Estimates, from a fitted model

# ML-estimated ionization energy [eV]; ML-estimated atomic volume [Å³/atom]; ML-estimated highest zone-center phonon frequency [cm^-1]; ML-estimated electronic dielectric constant
Ba9Ge3N2 2.06, 35, 313, 15.4
Ti0.9495Ba0.0505O2 7.66, 11.2, 856, 5.8
Rb9HoSb6Br30 6.24, 37, 215, 4.11
In0.8Ga0.2S (P63/mmc) 6.56, 24, 343, 7.4
ZrS1.68Se0.32 6.80, 23, 333, 8.1
Sc2O2.88Se0.12 6.50, 12.1, 682, 4.23
MgP2Sn 5.72, 25, 370, 7.9
ZrS0.2Se1.8 6.25, 25, 294, 9.8